Estimated by a model fitted to DFT

polar orthorhombic HfO2, Be_Hf-Y_Hf pair
functional: estimated HSE06
pair binding energy at total charge +1: 1.3 eV

α-Al2O3, nearest-neighbor pair of substitutional Sb on the Al sublattice and Ca substituting for Al
functional: ML-estimated HSE06
complex binding energy, Ca_Al(-1) + Sb_Al(0) → Ca_Al–Sb_Al(-1): 0.25 eV

zinc-blende InP (F-43m), substitutional Ga on the In site and the Co_i defect on neighbouring sites
functional: ML-estimated HSE06
binding energy (attraction positive) for Ga_In(0) + Co_i(+2) → Ga_In–Co_i(+2): 0.12 eV

rutile SnO<sub>2</sub>, complex formed by an interstitial vanadium atom and a lithium dopant on a tin site
functional: ML-predicted HSE06
complex binding energy (positive if bound) for Li<sub>Sn</sub>′ + vanadium<sub>i</sub><sup>•••</sup> → (Li<sub>Sn</sub>-vanadium<sub>i</sub>)<sup>••</sup>: 3.55 eV

β-Ga2O3 (C2/m), complex of Sc at a Ga site and Si on the Ga site
functional: surrogate HSE06
binding energy (positive if they attract) (Sc_Ga(0) + Si_Ga(+1) → Sc_Ga–Si_Ga(+1)): 0.07 eV

3C-SiC (F-43m), nearest-neighbor pair of Sb replacing a C atom and B substituting for Si
functional: estimated HSE06
neutral binding energy: 3.77 eV

silicon, Cu_i-H_i pair
functional: estimated HSE06
binding energy associated with Cu_i(+1) + H_i(+1) → Cu_i–H_i(+2): -0.21 eV

monoclinic ZrO2, K interstitial with one La atom in place of a host Zr atom as its nearest neighbour
functional: ML-estimated HSE06
defect-pair binding energy for La_Zr(+1) + K_i(+1) → La_Zr–K_i(+2): 0.18 eV

wurtzite GaN (P63mc), O at a N site next to an extra, interstitial Ga atom
functional: ML-HSE06
binding energy (positive if they attract) (between neutral defects): 0.82 eV

rutile GeO2 (P42/mnm), Na_Ge-Cu_i pair
functional: ML-estimated HSE06
binding energy with pair and constituents neutral: 6.22 eV

ceria (CeO2), vanadium interstitial neighboring N on the O site
functional: surrogate HSE06
E_b for (N_O–vanadium_i) (q = +4) formed from N_O (q = +1) + vanadium_i (q = +3) (positive = bound): 0.58 eV

zinc-blende CdTe (F-43m), In_Cd-Ni_i complex
functional: ML-estimated HSE06
binding energy when E_F lies at the conduction band's bottom: 0.1 eV

bixbyite In2O3, substitutional Ca on the In sublattice next to a Cl interstitial
functional: estimated HSE06
defect-pair binding energy for Ca_In(0) + Cl_i(+1) → Ca_In–Cl_i(+1): 0.61 eV

zinc-blende GaAs, P_Ga substitutional defect paired with the S-on-As substitution at nearest-neighbour distance
functional: ML-estimated HSE06
binding energy (attraction positive) for P_Ga(0) + S_As(+1) → P_Ga–S_As(+1): 0.84 eV

wurtzite AlN, complex of a C atom occupying a N site and interstitial Fe
functional: ML-HSE06
binding energy with pair and constituents neutral: 2.98 eV

quartz (SiO2) (P3221), nearest-neighbor pair of a missing O atom and O substituting for Si
functional: estimated HSE06
defect-pair binding energy for O_Si(+1) + v_O(0) → O_Si–v_O(+1): 4.09 eV

2H-MoS$_2$ (No. 194), interstitial vanadium next to a P dopant on a S site
functional: ML-HSE06
pairing energy for Fermi level in the middle of the gap (energy released on pairing): 1.1 eV

hexagonal La2O3, complex of a carbon interstitial and a Na_i interstitial
functional: surrogate HSE06
binding energy (positive if they attract) (C_i(+4) + Na_i(+1) → C_i–Na_i(+5)): -0.22 eV

2H-WS2 (P63/mmc), complex of manganese at a tungsten site and silicon at a sulfur site
functional: ML-HSE06
equilibrium binding energy at the conduction band's bottom: -0.15 eV

h-BN (P63/mmc), As_N-I_N complex
functional: ML-predicted HSE06
binding energy (Fermi level at mid-gap): 0.15 eV

zinc-blende GaP (F-43m), complex of Si in place of one Ga atom and Ti at a Ga site
functional: ML-predicted HSE06
binding energy (positive if they attract) (Si_Ga(+1) + Ti_Ga(-1) → Si_Ga–Ti_Ga(0)): 0.44 eV

HfZrO4 (Pc), 1NN complex of one Sc atom in place of a host Hf atom with the Cd-on-Hf substitution, an ordered alloy
functional: surrogate HSE06
pair binding energy for a Fermi level at the conduction band's bottom: -0.27 eV

InGaZnO4 (P2/m), Ta_In-H_i pair, an ordered alloy
functional: ML-HSE06
fixed-charge binding energy (q = +3): -0.45 eV

diamond-cubic Ge, P replacing a Ge atom paired with interstitial C
functional: ML-estimated HSE06
energy gain upon P_Ge(+1) + C_i(-1) + e⁻ → P_Ge–C_i(-1): 1 eV